Estimated by a model fitted to DFT

- Nb₂GaC(0001) deposited on AlAs(110): ML-predicted r2SCAN+rVV10 (remark: this method failed a lab check: work of separation) work of separation 2.9 J/m²
- PtCoO₂(0001) deposited on CaCd₂Sb₂(011̄1): ML-predicted r2SCAN+rVV10 (remark: this method failed a lab check: work of separation) work of separation 3.1 J/m²